Please note that all values here are machine-learned estimates of the indicated method's results, not actual calculations or measurements. Some random noise has been added.

For reference, the ML-estimated r²SCAN separation energy per unit area (after relaxation, impurity kept on the side that minimizes the energy) for a film of Au(111) on C40-structured TaSi₂(11-21) with 8.7 atoms of Cr per square nanometre at the interface (remark: not checked against measurements) is 2.9 J m-2.
With ML-estimated r2SCAN+rVV10, the relaxed interfacial work of separation for a film of Pt(111) on wurtzite-structured ZnO(11-20) with S at 0.69 monolayer coverage at the interface (remark: this method failed a lab check: a work of adhesion's change between two substrates) is 0.6 J m-2.
For CuZn(110) on Fe2P-structured Pd₂Si(10-11) with 3/4 ML of Cl where the two meet (remark: this method has passed no lab check, and failed one on pairs that react), the relaxed interfacial work of separation at the ML-estimated r2SCAN+rVV10 level of theory is 0.83 J m-2.
With the ML-estimated r2SCAN+rVV10 functional, the interfacial work of separation (both surfaces relaxed, impurity retained by the one that binds it more strongly) for an interface holding B at an areal density of 10.9 nm^-2 between Cu(111) and molybdenum disilicide-structured WSi₂(001) (remark: this method has passed no lab check, and failed one on pairs that react) works out to 2.9 J m-2.
System: Pt(111)/rhombohedral trifluoride-structured AlF₃(01-12) with S at an areal density of 2.8 nm^-2 between film and substrate (remark: not checked against measurements); functional: ML-estimated r²SCAN; work of adhesion (energy per area to part the interface into relaxed surfaces, leaving the impurity where the energy is lower): about 0.00 J m-2.
Here the relaxed interfacial work of separation for the Pt(111)/delafossite-structured PtCoO₂(01-12) junction incorporating F at 10.6 atoms per nm² (remark: this method has passed no lab check, and failed one on pairs that react) is given by ML-estimated r2SCAN+rVV10 as 2.1 J m-2.
The ML-estimated r2SCAN+rVV10 data give the relaxed separation energy per unit area for the Pt(001)-on-ZrO₂(001) (tetragonal zirconia type) interface carrying an amount of Mg equivalent to 1 ML (remark: this method failed a lab check: a work of adhesion's change between two substrates) as 1.7 J m-2.
In this work, the relaxed adhesion energy (work per area to split the interface, minimized over which surface keeps the impurity) for an overlayer of Ir(111) on O-ended delafossite-structured PtCoO₂(0001) with C at 10.4 atoms per nm² at the buried interface (remark: not checked against measurements) at the ML-estimated r²SCAN level is 0.9 J m-2.
For Ag(111) on rhombohedral perovskite-structured LaAlO₃(10-14) with H at an areal density of 9.9 nm^-2 where the two meet (remark: this method failed a lab check: a work of adhesion's change between two substrates), the relaxed separation work (lower of the values for leaving the impurity on the film or on the substrate) expected from ML-estimated r2SCAN+rVV10 is about 0.6 J m-2.
Here the relaxed separation energy per unit area for Al(001) bonded to rock salt-structured VN(001) with 0.60 ML of Al in between (remark: this method has passed no lab check, and failed one on pairs that react) is given by ML-estimated r2SCAN+rVV10 as 1.7 J m-2.
Property: work of separation; system: a layer of Mo(110) on a substrate of rock salt-structured KCl(001) with O at a coverage of 3/4 ML sandwiched between them (remark: not checked against measurements); ML-estimated r²SCAN value: about 0.17 J m-2.
Within ML-estimated r2SCAN+rVV10, the work of separation after relaxation for Sr(111) in contact with N-ended ε-Fe2N-structured Ta₂N(-12-11) across an interface containing C at a dose of 2.9e14 cm^-2 (remark: this method has passed no lab check, and failed one on pairs that react) comes to 1.9 J m-2.
The short answer is that the ML-estimated r²SCAN relaxed separation work (lower of the values for leaving the impurity on the film or on the substrate) for an overlayer of Cu(111) on orthorhombic perovskite-structured LaGaO₃(100) with 7.0e14 Al atoms per square centimetre at the buried interface (remark: not checked against measurements) is 1.8 J m-2.
The film-substrate work of separation (including relaxation, with the impurity remaining on the surface where it is more stable) that ML-estimated r²SCAN assigns to Co(0001) on Ti-ended tetragonal perovskite-structured PbTiO₃(100) with 0.42 ML of B trapped beneath the film (remark: not checked against measurements) is 2.78 J m-2.
The predicted work of adhesion (energy per area to part the interface into relaxed surfaces, leaving the impurity where the energy is lower) for the interface between Sb(0001) and K2NiF4-structured Sr₂TiO₄(001) containing 1.71 ML of Cr (remark: not checked against measurements), using ML-estimated r²SCAN, is 1.0 J m-2.
The ML-estimated r²SCAN prediction for the interfacial work of separation (both surfaces relaxed, impurity retained by the one that binds it more strongly) of the Pt(111)/B-type pentoxide-structured Nb₂O₅(111) interface with 8.9e14 atoms/cm² of B (remark: not checked against measurements) is 1.40 J m-2.
